amorphous As17Si23Te36Se24
functional: ML-r2SCAN+D3
remark: a learned potential made the glass
per-atom formation energy: -0.07 eV/atom